Surrogate-model predictions

Task: estimate the ML-estimated r²SCAN+rVV10 result for a LaZn5(10-10) [P6/mmm]/AlGaAs2(001) [P-4m2] [zincblende (100)] stack (remark: this method failed a lab check: work of separation).
Answer: separation work 2 J/m2

Q: What does ML-estimated r²SCAN+rVV10 give for a TaS3(10-2) [P21/m]/Ba2ZnAs2(010) [Ibam] stack (remark: this method failed a lab check: work of separation)?
A: The separation work is 0.6 J/m2.

Task: estimate the ML-estimated r²SCAN+rVV10 result for Cmcm TiSi2(021) on P-43m Cu3TaS4(110) (remark: this method failed a lab check: work of separation).
Answer: separation work 1.2 J/m2

Q: What does ML-estimated r²SCAN+rVV10 give for P213 PdGa(110) on Pm-3m YB6(110)?
A: The separation work is 2.3 J/m2.

Task: estimate the ML-estimated r²SCAN+rVV10 result for a CdS(110) [F-43m]/CaMg2Bi2(0001) [P-3m1] stack.
Answer: separation work 0.9 J/m2

Q: What does ML-estimated r²SCAN+rVV10 give for the Au(111)/MoB(110) interface (remark: this method has passed no lab check, and failed one on pairs that react)?
A: The ideal work of separation (W_sep) is 2.6 J/m2.

Q: What does ML-estimated r²SCAN+rVV10 give for an Ag2GeO3(001) [P212121]/SiO2(10-11) [P3221] stack?
A: The separation work is 2.7 J/m2.

Task: estimate the ML-estimated r²SCAN+rVV10 result for a Zr2Ni(110) [I4/mcm]/Zn(0001) [P63/mmc] stack.
Answer: separation work 3.1 J/m2

Q: What does ML-estimated r²SCAN+rVV10 give for Pnma SrSnO3(001) on Pna21 BiInO3(010)?
A: The separation work is 2.5 J/m2.

Task: estimate the ML-estimated r²SCAN+rVV10 result for an Au(110) [Fm-3m]/KI(100) [Fm-3m] stack (remark: this method failed a lab check: work of separation).
Answer: separation work 0.5 J/m2

Q: What does ML-estimated r²SCAN+rVV10 give for Fm-3m NaI(100) on Fm-3m CeO2(111)?
A: The separation work is 0.3 J/m2.

Q: What does ML-estimated r²SCAN+rVV10 give for an YAg(111) [Pm-3m]/IrO2(100) [P42/mnm] stack?
A: The separation work is 6.1 J/m2.